crystal; theory; interface energy [J/m²]
Ni2Ge on GaN(10-10); ML-r2SCAN; 1.70
CdZnTe2(001) covered by HfRh; ML-r2SCAN; 0.48
YCu2 on SiGe(110); ML-r2SCAN; -0.47
CaGe on InGaP2(001); ML-r2SCAN; -0.38
BAs(001) covered by Nb2AlC; ML-r2SCAN; 0.71
diamond(111) covered by W5Si3; ML-r2SCAN; 3.46
CdZnTe2(001) covered by Y; ML-r2SCAN; -2.12
Ge(110) covered by Sc3CoC4; ML-r2SCAN; 0.11
Y2Au on ZnSe(001); ML-r2SCAN; -1.72
InGaAs2(001) covered by Sr5Si3; ML-r2SCAN; -1.06
diamond(001) covered by CoGa; ML-r2SCAN; 3.80
diamond(001) covered by ZrB2; ML-r2SCAN; 4.56
β-Ga2O3(-201) covered by VIr; ML-r2SCAN; 0.90
AlN(10-10) covered by FeSn; ML-r2SCAN; 2.64
AlP(001) covered by Ti2Pd; ML-r2SCAN; 0.29
InP(110) covered by HfSn; ML-r2SCAN; 0.08
In2AsP(110) covered by LaIr5; ML-r2SCAN; -0.63
GaP(001) covered by SrSi; ML-r2SCAN; -0.34
AlGaN2(000-1) covered by Nb2AlC; ML-r2SCAN; -1.01
HfZn2 on AlGaAs2(001); ML-r2SCAN; 0.41
Ge(111) covered by LaOs2; ML-r2SCAN; -1.01
AlP(001) covered by ZrCr2; ML-r2SCAN; 0.10
diamond(110) covered by AuPb2; ML-r2SCAN; 4.54
GaN(000-1) covered by Zr3Si2; ML-r2SCAN; 0.02
CdS(000-1) covered by Nb; ML-r2SCAN; -0.63
AlN(0001) covered by VNi2Ga; ML-r2SCAN; 2.19
AlAs(001) covered by La2Ni3; ML-r2SCAN; -1.17
SiGe(001) covered by Nb3Ga2; ML-r2SCAN; 0.91
CdTe(110) covered by ZrGa2; ML-r2SCAN; 0.84
AlGaSb2(110) covered by Ga; ML-r2SCAN; 0.63
3C-SiC(001) covered by ErGa3; ML-r2SCAN; 1.78
O-terminated diamond(001) covered by Au5Sn; ML-r2SCAN; -1.28